Estimated by a model fitted to DFT

With estimated r2SCAN+rVV10, we obtain for a CuZn(110)/Sn-terminated Zr$_2$SnC(0001) (211 MAX type) stack (remark: this method has passed no lab check, and failed one on pairs that react) a W$_{sep}$ of 2.25 J/m2. Calculations on a Ta(110)/YAlO$_3$(010) (orthorhombic perovskite type) stack with estimated r2SCAN+rVV10 (remark: this method failed a lab check: a work of adhesion's change between two substrates) yield a W$_{sep}$ of 2.85 J/m2. Calculations on cubic CaF$_2$(111) covered by hexagonal Zr(0001) with estimated r2SCAN+rVV10 (remark: this method failed a lab check: work of separation) yield a W$_{sep}$ of 0.67 J/m2. With estimated r2SCAN+rVV10, we obtain for hexagonal Ru(0001) covered by tetragonal NbIr(101) a W$_{sep}$ of 5.07 J/m2.